Estimated by a model fitted to DFT

* SiC (P63mc), Zn migration by the vacancy mechanism, 4H, on Si's site, paired with a vacancy of Si, charge +1: ML-DFT-HSE06 migration barrier 4.71 eV